Estimated by a model fitted to DFT

compound; theory; remark; work of separation [J/m^2]
P6/mmm TiB2(10-11)/P6_3/mmc PdTe(10-10) interface; estimated r2SCAN+rVV10; -; 1.69
P-42_1m BaS3(100)/R-3m CsICl2(11-20) interface; estimated r2SCAN+rVV10; -; 0.29
Im-3m V(111) on Pm-3m VIr3(100); estimated r2SCAN+rVV10; -; 5.75
P4_2/mnm RuO2(100)/I-42d CdSnAs2(101) interface; estimated r2SCAN+rVV10; this method failed a lab check: work of separation; 0.65
P42/nmc HfO2(100) on P42/nmc ZrO2(100); estimated r2SCAN+rVV10; -; 3.61
Fd-3m LaRu2(111) on P-3m1 TiS2(0001); estimated r2SCAN+rVV10; this method failed a lab check: work of separation; 2.11
P6_3/mcm Nb5N6(10-10)/Pnma Sr2Sn(100) interface; estimated r2SCAN+rVV10; this method failed a lab check: work of separation; 2.42
Fm-3m YP(100)/P6_3/mmc Ti(0001) interface; estimated r2SCAN+rVV10; -; 2.5
I4/mmm VNi3(112)/P3_121 GeO2(10-10) interface; estimated r2SCAN+rVV10; this method failed a lab check: work of separation; 3.25
P6_3/mmc NbSe2(0001)/P4/nmm LaOCl(001) interface; estimated r2SCAN+rVV10; this method failed a lab check: work of separation; 0.25
Fm-3m Co(111)/Pmna PdP2O6(010) interface; estimated r2SCAN+rVV10; this method failed a lab check: work of separation; 0.82
P2_13 CoSi(111)/R-3m Ti8C5(0001) interface; estimated r2SCAN+rVV10; -; 5.04
I-42m Ag2BaGeS4(001) on P3221 CaIr2P2(10-10); estimated r2SCAN+rVV10; -; 1.11
P4/mbm YB4(100)/Fm-3m Au(110) interface; estimated r2SCAN+rVV10; -; 3.05
P4/mmm TaRu(101)/Fm-3m Rh2P(110) interface; estimated r2SCAN+rVV10; -; 4.32
P-31m Ta2N(10-10)/R-3m GeSb2Te4(0001) interface; estimated r2SCAN+rVV10; this method failed a lab check: work of separation; 1.83